Surrogate-model predictions

crystal & theory & remark & result \\
\hline
cubic MgO(100) on top of trigonal CaCd$_2$Sb$_2$(10$\bar{1}$1) & ML-predicted r²SCAN+rVV10 & - & ideal work of separation (W$_{sep}$) 0.4 J/m² \\
tetragonal NbGa$_3$(101) on top of monoclinic Pt$_3$Si(11$\bar{1}$) & ML-predicted r²SCAN+rVV10 & - & ideal work of separation (W$_{sep}$) 3.3 J/m² \\
tetragonal NbGa$_3$(001) on top of triclinic HfZrO$_4$(001) [baddeleyite (001)] & ML-predicted r²SCAN+rVV10 & this method failed a lab check: work of separation & ideal work of separation (W$_{sep}$) 1.9 J/m² \\
tetragonal Sr$_3$SiO$_5$(101) on top of trigonal Ge$_2$As$_2$Te$_5$(0001) & ML-predicted r²SCAN+rVV10 & - & ideal work of separation (W$_{sep}$) 0.7 J/m² \\
cubic Pt(111) on top of cubic Pd(100) & ML-predicted r²SCAN+rVV10 & - & ideal work of separation (W$_{sep}$) 3.7 J/m² \\
cubic LaZn(100) on top of cubic K(110) & ML-predicted r²SCAN+rVV10 & - & ideal work of separation (W$_{sep}$) 0.7 J/m² \\
P63/mmc Be(0001) on I4/mmm WSi2(110) & ML-predicted r²SCAN+rVV10 & - & ideal work of separation (W$_{sep}$) 3.1 J/m² \\
hexagonal TaB$_2$(0001) on top of cubic BaMoO$_3$(110) & ML-predicted r²SCAN+rVV10 & - & ideal work of separation (W$_{sep}$) 2.7 J/m² \\
P63/mmc AuSn(10-10) on P63/mmc Li3As(0001) & ML-predicted r²SCAN+rVV10 & this method failed a lab check: work of separation & ideal work of separation (W$_{sep}$) 0.9 J/m² \\
Ba(110) on La2O3(0001) (A-type sesquioxide structure) & ML-predicted r²SCAN+rVV10 & this method failed a lab check: a work of adhesion's change between two substrates & separation work 0.8 J/m² \\
hexagonal MoP(0001) on top of rhombohedral YI$_3$(0001) & ML-predicted r²SCAN+rVV10 & this method failed a lab check: work of separation & ideal work of separation (W$_{sep}$) 0.7 J/m² \\
orthorhombic ScAlN$_2$(100) [wurtzite (11-20)] on top of trigonal CaMg$_2$Bi$_2$(10$\bar{1}$1) & ML-predicted r²SCAN+rVV10 & - & ideal work of separation (W$_{sep}$) 1 J/m² \\
cubic RhSi(110) on top of tetragonal WSi$_2$(001) & ML-predicted r²SCAN+rVV10 & - & ideal work of separation (W$_{sep}$) 3 J/m² \\
TiSi$_2$(010) (Fddd) on top of cubic Ni$_3$Ge(100) & ML-predicted r²SCAN+rVV10 & - & ideal work of separation (W$_{sep}$) 5.1 J/m² \\
monoclinic NbSe$_3$(001) on top of tetragonal Ti$_4$O$_5$(101) & ML-predicted r²SCAN+rVV10 & - & ideal work of separation (W$_{sep}$) 2.6 J/m² \\
rhombohedral LiPb(01$\bar{1}$2) on top of rhombohedral B$_6$O(01$\bar{1}$2) & ML-predicted r²SCAN+rVV10 & this method failed a lab check: work of separation & ideal work of separation (W$_{sep}$) 2 J/m² \\
cubic ThRh$_3$(100) on top of cubic SrHg(100) & ML-predicted r²SCAN+rVV10 & - & ideal work of separation (W$_{sep}$) 3.2 J/m² \\
tetragonal XeIF$_7$(001) on top of cubic Rb$_2$PbCl$_6$(100) & ML-predicted r²SCAN+rVV10 & - & ideal work of separation (W$_{sep}$) 0.2 J/m² \\
tetragonal RuO$_2$(101) on top of orthorhombic LiC(011) & ML-predicted r²SCAN+rVV10 & this method failed a lab check: work of separation & ideal work of separation (W$_{sep}$) 1.7 J/m² \\
cubic SiGe(110) on top of cubic SiC$_2$N$_4$(110) & ML-predicted r²SCAN+rVV10 & - & ideal work of separation (W$_{sep}$) 0.7 J/m² \\
I-42m Cu2HgGeS4(001) on F-43m CuCl(100) & ML-predicted r²SCAN+rVV10 & - & ideal work of separation (W$_{sep}$) 1 J/m² \\
tetragonal Fe$_2$B(211) on top of cubic ScS(100) & ML-predicted r²SCAN+rVV10 & - & ideal work of separation (W$_{sep}$) 2 J/m² \\
tetragonal Hf$_2$Ge(112) on top of cubic Cu(110) & ML-predicted r²SCAN+rVV10 & - & ideal work of separation (W$_{sep}$) 3.8 J/m² \\
Fd-3m CoCr2O4(100) on I-42d MgSiAs2(101) & ML-predicted r²SCAN+rVV10 & - & ideal work of separation (W$_{sep}$) 2.2 J/m² \\
orthorhombic SrSn(001) on top of cubic Ti$_3$AlN(110) & ML-predicted r²SCAN+rVV10 & - & ideal work of separation (W$_{sep}$) 1.9 J/m² \\
P-62m Pt2Ge(11-21) on Pbam Ru5Si3(100) & ML-predicted r²SCAN+rVV10 & - & ideal work of separation (W$_{sep}$) 3.9 J/m² \\
cubic TiC(100) on top of cubic ScS(100) & ML-predicted r²SCAN+rVV10 & - & ideal work of separation (W$_{sep}$) 1.3 J/m² \\
cubic TiN(100) on top of cubic MgS(100) & ML-predicted r²SCAN+rVV10 & this method failed a lab check: work of separation & ideal work of separation (W$_{sep}$) 0.6 J/m² \\
hexagonal BaAg$_5$(0001) on top of cubic Ni$_3$Ge(111) & ML-predicted r²SCAN+rVV10 & - & ideal work of separation (W$_{sep}$) 2.4 J/m² \\
P63/mmc Mo2GaC(10-12) on P-3m1 TiSe2(0001) & ML-predicted r²SCAN+rVV10 & - & ideal work of separation (W$_{sep}$) 1.3 J/m² \\
P63/mmc Ti2GaN(0001) on I4/mmm NbGa3(112) & ML-predicted r²SCAN+rVV10 & - & ideal work of separation (W$_{sep}$) 4 J/m² \\
I-42d ZnSiAs2(100) on Pm-3m KMgF3(100) & ML-predicted r²SCAN+rVV10 & - & ideal work of separation (W$_{sep}$) 0.2 J/m² \\